These calculated values have been blurred a little, so none is exact

| Compound | Symmetry | System | Functional | Remark | Result |
|---|---|---|---|---|---|
| zinc selenide ZnSe | - | V_Zn-mediated Cd_Zn diffusion, doubly negative | approximate HSE06 | - | migration barrier (in all three dimensions) 1.61 eV |
| Si | - | O_i-Bi_Si complex | approximate HSE06 | - | binding energy (positive if they attract) (Bi_Si(+1) + O_i(0) → Bi_Si–O_i(+1)) -0.36 eV |
| wurtzite GaN | P63mc | vacancy of Ga next to a vacancy of N | approximate HSE06 | - | binding energy (positive if they attract) (between neutral defects) 3.99 eV |
| alpha-quartz GeO2 | #152 | H_i-V_O complex | approximate HSE06 | v_O–H_i(+3) may not be converged | binding energy (positive if they attract) (v_O(+2) + H_i(+1) → v_O–H_i(+3)) -0.91 eV |